# Output of a DFT surrogate for known or invented materials (not first-principles results)

Task: estimate the ML-r²SCAN result for WOsB<sub>2</sub> (P-6m2, #187).
Answer: λ at the reflectance dip 476 nm

Q: What does ML-r²SCAN give for the (001) VSiSb surface (P4/nmm, #129)?
A: The half the trace of the surface stress tensor (tensile positive) is 1.9 N/m.

Q: What does ML-r²SCAN with HSE06 band edges give for a hydrogen interstitial (H<sub>i</sub>) in Ba<sub>2</sub>Ca(BO<sub>3</sub>)<sub>2</sub> (C2/m, #12) (in the growth that favours it most) (remark: further charges may be stable)?
A: The defect formation energy of the +1 charge state for E<sub>F</sub> at the valence band edge is -1.4 eV.

Q: What does ML-r²SCAN give for Mg<sub>2</sub>Rh<sub>4</sub>Co<sub>3</sub> (C2/m, #12)?
A: The interband imaginary permittivity ε″ at 1 eV is 49.

Task: estimate the ML-r²SCAN result for Ba<sub>3</sub>Si<sub>2</sub>Se<sub>2</sub> (P2<sub>1</sub>/m, #11).
Answer: crystal binding energy relative to isolated atoms 4.4 eV per atom

Task: estimate the ML-HSE06 result for NiMn<sub>2</sub>GaO<sub>6</sub> (P1, #1).
Answer: predicted smallest direct band-gap energy E<sub>g</sub>,dir 1.9 eV

Task: estimate the ML-r²SCAN result for Ca<sub>3</sub>LaTm<sub>3</sub>Mg<sub>2</sub>Pd (P6<sub>3</sub>/mcm, #193).
Answer: density of states at the Fermi level 0.9 per eV per atom

Q: What does ML-r²SCAN give for Sc<sub>2</sub>Fe<sub>4</sub>CuGa<sub>3</sub> (P-4m2, #115)?
A: The C<sub>abs</sub>/V of a small sphere in water (700–1350 nm) is 5.2 μm²/μm³.